ML-DD-RSH-CAM gives Sn_{In} in calcium indium phosphide Ca3In2P4 (No. 58) (remark: further charges may be stable) a transition level ε(0/+) measured from the VBM of 1.43 eV.
ML-r²SCAN+rVV10 with HSE06 band edges predicts that Br on Te's site in K2MgThTe4 (P2/m) (remark: further charges may be stable) has a transition level ε(0/+) measured from the VBM of 1.79 eV.
ML-r²SCAN with HSE06 band edges gives Bi_{Li} in Li-Al-Bi compound Li3AlBi2 (No. 160) (remark: further charges may be stable) a transition level ε(0/+) measured from the VBM of 0.31 eV.
ML-r²SCAN with HSE06 band edges predicts that N_{O} in zinc molybdenum oxide Zn7Mo2O15 (No. 41) (remark: further charges may be stable) has a transition level ε(0/+) measured from the VBM of 0.65 eV.
ML-DD-RSH-CAM predicts that Cr_{Cu} in bismuth copper oxide BiCuO2 (No. 11) (remark: further charges may be stable) has a transition level ε(0/+) measured from the VBM of 1.99 eV.
ML-HSE gives Sr_{Mg} in magnesium cadmium sulfide MgCd4S5 (No. 82) (remark: further charges may be stable) a transition level ε(0/+) measured from the VBM of 0.08 eV.
ML-r²SCAN with HSE06 band edges predicts that Mn_{Ga} in SrGa2O4 (strontium gallate) (No. 14) (remark: further charges may be stable) has a transition level ε(0/+) measured from the VBM of 2.49 eV.
ML-HSE gives O_{La} in La2OS2 (No. 160) (remark: further charges may be stable) a transition level ε(0/+) measured from the VBM of 0.99 eV.
ML-HSE predicts that Zn on Cd's site in CdSiAsP (Cc) (remark: further charges may be stable) has a transition level ε(0/+) measured from the VBM of 0.01 eV.
ML-r²SCAN with HSE06 band edges gives Be_{P} in sodium beryllium phosphide NaBeP (No. 129) (remark: further charges may be stable) a transition level ε(0/+) measured from the VBM of 0.68 eV.
ML-r²SCAN+rVV10 with HSE06 band edges gives Mo_{As} in indium aluminum arsenide In2AlAs3 (No. 119) (remark: further charges may be stable) a transition level ε(0/+) measured from the VBM of 0.29 eV.
ML-r²SCAN with HSE06 band edges predicts that C_{N} in Sr2BN2F (No. 62) (remark: further charges may be stable) has a transition level ε(0/+) measured from the VBM of 0.56 eV.
ML-DD-RSH-CAM predicts that Al_{Mg} in lithium magnesium bromide Li2MgBr4 (No. 65) (remark: further charges may be stable) has a transition level ε(0/+) measured from the VBM of 5.40 eV.
ML-r²SCAN+rVV10 with HSE06 band edges gives As on Se's site in Ag2In2Se3S (C2) (remark: further charges may be stable) a transition level ε(0/+) measured from the VBM of 0.03 eV.
ML-r²SCAN with HSE06 band edges predicts that W_{Nb} in calcium lanthanum niobium oxide Ca2LaNbO6 (No. 146) (remark: further charges may be stable) has a transition level ε(0/+) measured from the VBM of 4.01 eV.
ML-r²SCAN with HSE06 band edges gives Tb on Sr's site in Sr2DyNbO6 (P21/c) (remark: further charges may be stable; 4f levels left out) a transition level ε(0/+) measured from the VBM of 4.34 eV.
ML-r²SCAN with HSE06 band edges predicts that V_{S} in CdInPS (No. 25) (remark: further charges may be stable) has a transition level ε(0/+) measured from the VBM of 0.64 eV.
ML-HSE gives Li_{Mg} in magnesium mercury telluride MgHg3Te4 (No. 215) (remark: further charges may be stable) a transition level ε(0/+) measured from the VBM of 0.01 eV.
ML-DD-RSH-CAM predicts that O vacancy in Ba3(BO3)As (P63/mmc) (remark: further charges may be stable) has a transition level ε(0/+) measured from the VBM of 1.16 eV.
ML-DD-RSH-CAM gives Br_{Se} in CoSbSe (No. 198) (remark: further charges may be stable) a transition level ε(0/+) measured from the VBM of 0.95 eV.
ML-HSE gives C_{N} in strontium aluminum nitride Sr3AlN3 (No. 176) (remark: further charges may be stable) a transition level ε(0/+) measured from the VBM of 0.51 eV.
ML-r²SCAN with HSE06 band edges gives interstitial O in C7H7CoNO6 (C2/c) (remark: further charges may be stable) a transition level ε(0/+) measured from the VBM of 0.75 eV.
ML-HSE predicts that H_{S} in As2S3 (arsenic(III) sulfide) (No. 2) (remark: further charges may be stable) has a transition level ε(0/+) measured from the VBM of 1.04 eV.